Estimates from a network trained on simulations for possibly hypothetical materials (not calculations):

With ML-DFT (r2SCAN), we obtain for amorphous Zr29Si34Ba29Ta8 (remark: a learned potential made the glass) a formation energy of -0.33 eV/atom. With ML-r²SCAN+rVV10, we obtain for amorphous Ga27Se63Te10 (remark: a learned potential made the glass) a formation energy of -0.36 eV/atom. With ML-DFT (r2SCAN), we obtain for a-Co0.83Ni0.09Zr0.08 (remark: a learned potential made the glass) a formation energy of 0.03 eV/atom. With ML-r²SCAN+rVV10, we obtain for melt-quenched amorphous Nb0.68Mg0.28P0.04O2.08 (remark: a learned potential made the glass) a formation energy of -2.87 eV/atom. With ML-r²SCAN+rVV10, we obtain for melt-quenched amorphous Ta0.66Si0.34O2.33 (remark: a learned potential made the glass) a formation energy of -3.00 eV/atom. With ML-r²SCAN+rVV10, we obtain for melt-quenched amorphous Si0.41P0.31Ca0.28O1.875 (remark: a learned potential made the glass) a formation energy of -2.93 eV/atom. With ML-r²SCAN+rVV10, we obtain for amorphous Ga78B12P10 oxide (remark: a learned potential made the glass) a formation energy of -2.11 eV/atom. Calculations on a-Co0.55Fe0.41Nb0.04 with ML-DFT (r2SCAN) (remark: a learned potential made the glass) yield a formation energy of 0.07 eV/atom. Calculations on amorphous Co60P15Si25 with ML-DFT (r2SCAN) (remark: a learned potential made the glass) yield a formation energy of -0.24 eV/atom. Calculations on a-Co0.51Zr0.1B0.12P0.27 with ML-DFT (r2SCAN) (remark: a learned potential made the glass) yield a formation energy of -0.41 eV/atom. With ML-r²SCAN+rVV10, we obtain for melt-quenched amorphous Ca0.51N0.22H0.27 (density 2.172 g/cm³) (remark: a learned potential made the glass) a formation energy of -0.79 eV/atom. Calculations on a-Co0.67Fe0.16B0.17 with ML-DFT (r2SCAN) (remark: a learned potential made the glass) yield a formation energy of 0.04 eV/atom. Calculations on melt-quenched amorphous Ti0.07Te0.08Se0.85 with ML-r²SCAN+rVV10 (remark: a learned potential made the glass) yield a formation energy of -0.04 eV/atom. With ML-r²SCAN+rVV10, we obtain for amorphous Sn67Ge16Ga17 oxide (remark: a learned potential made the glass) a formation energy of -1.76 eV/atom. With ML-r²SCAN+rVV10, we obtain for melt-quenched amorphous titanium magnesium calcium oxynitride (Mg/(Ti+Mg+Ca) = 0.33, Ca/(Ti+Mg+Ca) = 0.11, N/(N+O) = 0.09) (remark: a learned potential made the glass) a formation energy of -3.08 eV/atom. Calculations on melt-quenched amorphous Si0.75Na0.18W0.07O1.8 with ML-r²SCAN+rVV10 (remark: a learned potential made the glass) yield a formation energy of -2.84 eV/atom. Calculations on melt-quenched amorphous Sn0.22Zn0.15S0.63 with ML-r²SCAN+rVV10 (remark: a learned potential made the glass) yield a formation energy of -0.41 eV/atom. Calculations on melt-quenched amorphous Ge0.22Si0.39Se0.39 with ML-r²SCAN+rVV10 (remark: a learned potential made the glass) yield a formation energy of -0.10 eV/atom. With ML-r²SCAN+rVV10, we obtain for melt-quenched amorphous As0.52Te0.48 (remark: a learned potential made the glass) a formation energy of 0.13 eV/atom. Calculations on amorphous Zr83Nb15N2 oxide with ML-r²SCAN+rVV10 (remark: a learned potential made the glass) yield a formation energy of -3.50 eV/atom. Calculations on amorphous Zn52Se18Sn18Ga12 oxide with ML-r²SCAN+rVV10 (remark: a learned potential made the glass) yield a formation energy of -1.68 eV/atom. Calculations on melt-quenched amorphous Ga0.35Zr0.29Zn0.25Sn0.11O1.575 with ML-r²SCAN+rVV10 (remark: a learned potential made the glass) yield a formation energy of -2.43 eV/atom. Calculations on melt-quenched amorphous Zr0.77Zn0.23O1.77 with ML-r²SCAN+rVV10 (remark: a learned potential made the glass) yield a formation energy of -3.32 eV/atom. Calculations on melt-quenched amorphous Ga0.57Al0.33Ba0.05Y0.05O1.475 with ML-r²SCAN+rVV10 (remark: a learned potential made the glass) yield a formation energy of -2.55 eV/atom.